Surrogate-model predictions

Sb on Al's site next to interstitial Co in α-Al2O3 was studied in surrogate HSE06 (remark: shallow levels aren't counted), where its +3/+1 charge-state transition energy above the VBM equals 3.88 eV.
Nb replacing a Hf atom beside In substituting for Hf in monoclinic HfO2 was studied in ML-predicted HSE06 (remark: shallow levels aren't counted), where its -1/-2 level relative to the VBM equals 4.74 eV.
Within estimated HSE06, the 1NN complex of one Sc atom in place of a host Si atom with the Cl_C substitutional defect in 4H-SiC (remark: shallow levels aren't counted) is found to have a depth of the +1/0 level below the CBM of 0.54 eV.
Within ML-predicted HSE06, Fe in interstitial configuration in charge state +2 in Si (Fd-3m) (diamond-cubic) is found to have a long-range migration barrier of 0.84 eV.
Within estimated HSE06, S on N's site next to interstitial Ni in wurtzite GaN (P63mc) is found to have a binding energy (positive if they attract) (between neutral defects) of 0.05 eV.
Within ML-predicted HSE06, the Sn_C substitutional defect in the first coordination shell of a single Fe interstitial in C (Fd-3m) is found to have a binding energy with the Fermi level at the conduction band's bottom of 1.16 eV.
An As_O substitution next to interstitial potassium in baddeleyite (ZrO2) was studied in ML-predicted HSE06, where its binding energy with the Fermi level at mid-gap equals 0.49 eV.